| formula | symmetry | functional | ħω_p [eV] |
|---|---|---|---|
| InScZr6 | P-6m2 | ML-r2SCAN | 2.29 |
| LaIrGa3 | P-4 | ML-r2SCAN | 2.69 |